Machine-learning estimates for known or invented materials (not calculations)

Compound	Theory	Remark	Result
interface of AlSb with InₓAl₁₋ₓSb (x = 0.875), pseudomorphic on In₀.₅Ga₀.₅Sb(110)	ML-HSE06 + spin-orbit coupling	this method failed a lab check	conduction band offset ΔEc (positive if lower in AlSb) -0.53 eV
interface of HgₓZn₁₋ₓSe (x = 0.3125) with Al₀.₆₂₅Ga₀.₃₇₅As₀.₃₇₅Sb₀.₆₂₅, pseudomorphic on In₀.₂₅Ga₀.₇₅As(001)	ML-HSE06 + spin-orbit coupling	this method failed a lab check	conduction band offset ΔEc (positive if lower in Hg₀.₃₁₂₅Zn₀.₆₈₇₅Se) 0.91 eV
CdS0.75Te0.25/In0.5Ga0.5As0.5Sb0.5 on In0.5625Al0.4375As(001)	ML-HSE06 + spin-orbit coupling	this method failed a lab check	conduction band offset ΔEc (positive if lower in CdS₀.₇₅Te₀.₂₅) 0.19 eV
interface of Si₁₋ₓGeₓ (x = 0.96875) with In₀.₇₅Ga₀.₂₅As₀.₈₇₅P₀.₁₂₅, pseudomorphic on In₀.₆₂₅Al₀.₃₇₅As(001)	ML-HSE06 + spin-orbit coupling	this method failed a lab check	conduction band offset ΔEc (positive if lower in Si₀.₀₃₁₂₅Ge₀.₉₆₈₇₅) -0.15 eV
interface of Hg₀.₀₆₂₅Zn₀.₆₈₇₅Cd₀.₂₅Se with Ge, pseudomorphic on GaAs(110)	ML-HSE06 + spin-orbit coupling	this method failed a lab check	conduction band offset ΔEc (positive if lower in Hg₀.₀₆₂₅Zn₀.₆₈₇₅Cd₀.₂₅Se) 0.19 eV
interface of InₓGa₁₋ₓSb (x = 0.125) with In₀.₆₈₇₅Ga₀.₃₁₂₅As₀.₃₁₂₅P₀.₆₈₇₅, pseudomorphic on AlSb(001)	ML-HSE06 + spin-orbit coupling	this method failed a lab check	conduction band offset ΔEc (positive if lower in In₀.₁₂₅Ga₀.₈₇₅Sb) -0.48 eV
interface of InₓAl₁₋ₓN (x = 0.125) with In₀.₃₁₂₅Al₀.₄₃₇₅Ga₀.₂₅N, pseudomorphic on Al₀.₄₃₇₅Ga₀.₅₆₂₅N(0001)	ML-HSE06 + spin-orbit coupling	this method failed a lab check	conduction band offset ΔEc (positive if lower in In₀.₁₂₅Al₀.₈₇₅N) -1.06 eV
interface of In₀.₀₆₂₅Al₀.₀₆₂₅Ga₀.₈₇₅N with In₀.₁₈₇₅Al₀.₀₆₂₅Ga₀.₇₅N, pseudomorphic on GaN(0001)	ML-HSE06 + spin-orbit coupling	this method failed a lab check	conduction band offset ΔEc (positive if lower in In₀.₀₆₂₅Al₀.₀₆₂₅Ga₀.₈₇₅N) -0.34 eV